A fitted model's guesses for real and hypothetical materials.

[ML-r²SCAN+rVV10] ScTaO4(110)/V2O5(001) (remark: this method failed a lab check): work of separation W_sep = 0.38 J/m²
[ML-HSE06 with spin–orbit coupling] interface of Al0.875Ga0.125N with In0.1875Al0.8125N, pseudomorphic on GaN(0001) (remark: this method failed a lab check): conduction-band offset (In0.1875Al0.8125N minus Al0.875Ga0.125N) = -0.84 eV
[ML-r²SCAN+rVV10] AlBr3 in C2/m, (001) surface, from the bulk band edges: valence band maximum below the vacuum level = 7.30 eV
[ML-r2SCAN] Ni5Ga3 on BAs(001): γ_int = 1.02 J/m²
[ML-r2SCAN] Zn8WMo7O32 in C2, (110) surface: surface energy per unit area = 0.47 J/m²
[ML-r²SCAN+rVV10 with HSE06 band edges] Mg2Cd3Se5 in I-4m2, Li incorporated on the Mg sublattice (remark: further charges may be stable): acceptor ionization energy (0/−) = 0.42 eV
[ML-r²SCAN+rVV10] FePSe homobilayer (remark: this method failed a lab check): ideal work of separation = 0.444 J/m²
[ML-HSE06] ZnMnSiO4 in Pna21: ion-clamped dielectric constant = 2.97
[ML-r²SCAN with HSE06 band edges] Er3Ga5O12 garnet, Zr incorporated on the Er sublattice (remark: further charges may be stable; 4f levels left out): acceptor ionization energy (0/−) = 5.49 eV
[ML-r²SCAN+rVV10] TiTaTe4 in P-3m1: formation energy from the elements = -0.60 eV atom⁻¹
[ML-r2SCAN] RbNaIrF6 in P312: effective mass of holes = 28.4 m_e
[ML-r2SCAN] amorphous C50Al23Sr17B10 oxynitride with 22% N (remark: a learned potential made the glass): total dielectric constant (electronic + ionic) = 7.9
[ML-PBEsol] CaTi2O3 in P-3m1: elastic shear modulus = 106 GPa
[ML-r²SCAN on a learned potential's paths] Ca2Nb5O9 in P4/mmm, O vacancy (V_O) diffusion, path: the easiest: migration barrier = 1.00 eV
[ML-r2SCAN] Ca7SrMn2 in C2, (010) surface: surface energy per unit area = 0.51 J/m²
[ML-r²SCAN+rVV10 with HSE06 band edges] ZrTe2/monolayer GeSe (remark: this method failed a lab check): electron injection barrier = 1.64 eV
[ML-r²SCAN+rVV10] Rb4Ac4SnW3S16 in P21: effective mass of electrons = 3.8 m_e
[ML-r²SCAN with hybrid band edges] a-Ca0.5In0.5O1.5Ho0.17 in contact with Ge (remark: a learned potential made the glass; this method failed a lab check; 4f levels left out): conduction-band offset (Ca0.5In0.5O1.5Ho0.17 minus Ge) = 0.75 eV
[ML-r²SCAN with hybrid band edges] amorphous Ba0.8Dy0.2O1.1 on 4H-SiC (remark: a learned potential made the glass; this method failed a lab check; 4f levels left out): conduction-band offset (Ba0.8Dy0.2O1.1 minus 4H-SiC) = -0.47 eV
[ML-r²SCAN+rVV10] Pb(001) on LaAlO3(10−10) (rhombohedral perovskite structure) (remark: this method failed a lab check): work of separation W_sep = 0.44 J/m²
[ML-r²SCAN+rVV10 with HSE06 band edges] C9H7TcO4Zn in C2/c, Br incorporated on the O sublattice (remark: further charges may be stable): E(+/0) - E_VBM = 2.19 eV
[ML-r²SCAN with HSE06 band edges] TiIr on InGaAs2(110) (remark: this method failed a lab check): electron injection barrier = -0.19 eV
[ML-r2SCAN] Sr2Zr3O8 in C2/m: static dielectric constant = 16.4
[ML-r²SCAN+rVV10] melt-quenched amorphous SiLuOx (Si:Lu = 65:35) (remark: a learned potential made the glass): density = 4.61 g/cc